Estimates for ideal, clean interfaces

Crystal & Functional & Remark & Result \\
\hline
cubic TaN(100)/orthorhombic Ag$_{2}$BaSnS$_{4}$(001) & ML-r²SCAN+rVV10 & this method failed a lab check: work of separation & work per unit area to separate the interface into two free surfaces 1.2 J m⁻² \\
P4/nmm CuMnAs(100) on Im-3m Cs(100) & ML-r²SCAN+rVV10 & - & work per unit area to separate the interface into two free surfaces 0.7 J m⁻² \\
hexagonal ScB$_{2}$(0001)/tetragonal TaO$_{2}$(101) & ML-r²SCAN+rVV10 & - & work per unit area to separate the interface into two free surfaces 3.1 J m⁻² \\
hexagonal close-packed Os(10$\bar{1}$1)/hexagonal SrP(10$\bar{1}$0) & ML-r²SCAN+rVV10 & this method failed a lab check: work of separation & work per unit area to separate the interface into two free surfaces 2.9 J m⁻² \\
L12 ThRh$_{3}$(100)/hexagonal AuSn(10$\bar{1}$1) & ML-r²SCAN+rVV10 & - & work per unit area to separate the interface into two free surfaces 3.5 J m⁻² \\
cubic PrH$_{2}$(110)/orthorhombic CrB(010) & ML-r²SCAN+rVV10 & - & work per unit area to separate the interface into two free surfaces 2.8 J m⁻² \\
cubic TaC(100)/body-centered cubic W(111) & ML-r²SCAN+rVV10 & - & work per unit area to separate the interface into two free surfaces 3.6 J m⁻² \\
rutile-type IrO$_{2}$(110)/hexagonal Mg(0001) & ML-r²SCAN+rVV10 & - & work per unit area to separate the interface into two free surfaces 3.5 J m⁻² \\
La(001)–Ta-ended Ta$_{2}$N(0001) interface & ML-r²SCAN+rVV10 & this method has passed no lab check, and failed one on pairs that react & reversible work per unit area to separate the interface into two free surfaces 3 J m⁻² \\
hexagonal C(0001)/zircon-type TbAsO$_{4}$(100) & ML-r²SCAN+rVV10 & this method failed a lab check: work of separation & work per unit area to separate the interface into two free surfaces 0.3 J m⁻² \\
cubic NaCl(100)/tetragonal Cu$_{2}$ZnSnSe$_{4}$(100) & ML-r²SCAN+rVV10 & - & work per unit area to separate the interface into two free surfaces 0.2 J m⁻² \\
ε-GaSe(0001)/cubic Ag$_{2}$O(110) & ML-r²SCAN+rVV10 & - & work per unit area to separate the interface into two free surfaces 0.6 J m⁻² \\